Approximate values from a learned model for real and hypothetical materials (not simulated directly).

Formula & Space group & Theory & Interband ε2 (3 eV) \\
\hline
NNb$_{3}$P & No. 63 & ML-r2SCAN & 15.7 \\
Al$_{2}$BaIr & No. 166 & ML-r2SCAN & 6.30 \\
CrRu$_{2}$Ta & No. 216 & ML-r2SCAN & 27.2 \\
AsInLa$_{4}$Se$_{2}$ & No. 10 & ML-r2SCAN+rVV10 & 6.59 \\
palladium sulfide & No. 131 & ML-r2SCAN & 12.6 \\
Ge$_{4}$ReRuSr$_{2}$ & No. 12 & ML-r2SCAN & 12.5 \\
IrMg$_{2}$Sr$_{3}$ & No. 15 & ML-r2SCAN & 6.53 \\
Ni$_{2}$V & No. 123 & ML-r2SCAN & 27.0 \\
InLa$_{4}$LiMg$_{8}$Pd$_{2}$ & No. 121 & ML-r2SCAN & 8.0 \\
Ir$_{4}$Sc$_{5}$Y & No. 123 & ML-r2SCAN & 7.69 \\
BaLa$_{6}$Zn$_{6}$ & No. 71 & ML-r2SCAN & 7.32 \\
AgLa$_{3}$Mg$_{3}$ & No. 44 & ML-r2SCAN & 6.81 \\